According to ML-r2SCAN meta-GGA, MgN2Sr [R-3m, no. 166] has a refraction index of 2.43.
According to ML-r²SCAN+rVV10, SbSc4Te3 [F-43m, no. 216] has a K/μ of 2.29.